Surrogate-model predictions

Fm-3m Au(111)/Pnma PbBr2(100) by surrogate r²SCAN+rVV10 (remark: this method failed a lab check: work of separation) => work of separation W_sep 0.4 J/m^2
R-3m CuFeO2(01-12)/Pm-3m BaZrO3(100) by surrogate r²SCAN+rVV10 => work of separation W_sep 1.6 J/m^2
P42/mnm RuO2(110) on P-3m1 PtSe2(0001) by surrogate r²SCAN+rVV10 => work of separation W_sep 0.6 J/m^2
Fm-3m Pd(111)/P63/mmc CaIn2P2(0001) by surrogate r²SCAN+rVV10 (remark: this method failed a lab check: work of separation) => work of separation W_sep 3 J/m^2